Machine-learning estimates for possibly hypothetical materials.

crystal, space group, system, theory, remark, result
Hf3GeO8, I-42m, Nb on Hf's site, ML-HSE06 hybrid DFT, further charges may be stable, transition level above valence band (0/-1) 4.52 eV
orthorhombic PmGa₂N₃ (110), "Cmc2₁, No. 36", -, ML-r2SCAN meta-GGA, 4f levels left out, ionization potential 4.18 eV
orthorhombic La₃PdZn₃, "Imm2, No. 44", "v_Zn migration, path: the easiest", ML-r2SCAN on a learned potential's paths, -, migration barrier 0.59 eV
orthorhombic RbBiCl₄, "Cmc2₁, No. 36", -, ML-HSE06 hybrid DFT, -, predicted band gap 3.82 eV
triclinic In(SeO₃)(OH), "P-1, No. 2", In-site Ni (Ni_In), ML-HSE06 hybrid DFT, further charges may be stable, transition level above valence band (+1/0) 0.44 eV
monoclinic Be₃BPON₄, "P2₁, No. 4", P-site La (La_P), ML-HSE06 hybrid DFT, further charges may be stable, transition level above valence band (+1/0) 1.18 eV
Ca2In6Al, Fm-3m, -, ML-r2SCAN meta-GGA, -, resistivity at 300 K 20.9 μΩ cm
MgVS4, P2/m, -, ML-r2SCAN+rVV10, -, plasma frequency 1.84 eV